Machine-learning estimates for known or invented materials

Within ML-r2SCAN+rVV10, the orthorhombic BiCuS2(001)/tetragonal SnO2(110) interface (remark: this method failed a lab check) is found to have a work of separation of 0.79 J/m².

Within ML-DFT-r2SCAN, the (01-12) surface of Cs6SrCa3In2S16 in R-3m is found to have an ionization potential of 3.87 eV.

Within ML-DFT-r2SCAN, the (010) surface plane of LiInSnGeN4 in #7 is found to have a surface energy of 1.55 J/m².

Within ML-r2SCAN+rVV10, Ti3Zn2Ga in Cmmm is found to have a formation energy of -0.36 eV per atom.

Within ML-r2SCAN+rVV10 with HSE06 band edges, F-43m ZnS(110) on Fd-3m Si(111) is found to have a valence offset (film less substrate) of -1.82 eV.

Within ML-r2SCAN+rVV10, glassy SiO2-B2O3-Al2O3 (molar ratio 85.1:8:6.9) (remark: a learned potential made the glass) is found to have a Young's modulus of 62 GPa.

K4CdO3 in #9 was studied in ML-DFT-HSE06, where its predicted band gap equals 2.61 eV.

glassy SiO2-WO3 (molar ratio 81:19) was studied in ML-r2SCAN+rVV10 (remark: a learned potential made the glass), where its formation energy equals -2.77 eV/atom.

Y15Ga16Ru5C4 in #149 was studied in ML-DFT-r2SCAN, where its plasma frequency equals 1.73 eV.

Within ML-HSE06+SOC, an In0.4375Al0.375Ga0.1875As0.9375P0.0625/In0.0625Al0.9375As heterostructure on a (110) GaSb substrate (remark: this method failed a lab check) is found to have an electron barrier from the first layer into the second of 0.50 eV.

Within ML-DFT-r2SCAN, Gd9HoGa6 in I4/m is found to have a shear modulus of 29.2 GPa.

The (201) surface plane of FeZn6 in #12 was studied in ML-DFT-r2SCAN, where its work function equals 4.28 eV.

A dilute solid solution of magnesium in fcc Al was studied in ML-DFT-r2SCAN, where its heat of solution from its element equals 0.29 eV.

Within ML-r2SCAN+rVV10, amorphous As36Al20P4S40 (remark: a learned potential made the glass) is found to have a formation energy of -0.53 eV/atom.

Within ML-DFT-r2SCAN, amorphous SiO2/HfO2 with an oxide layer of 75% Sn and 25% Tm (remark: a learned potential made the glass; this method failed a lab check; the HfO2 is largely crystalline) is found to have a threshold shift of -0.065 V.

A neutral oxygen monovacancy (VO) in Rb4KCuO3 in #71 (O-rich) was studied in ML-DFT-r2SCAN, where its formation energy equals 3.95 eV.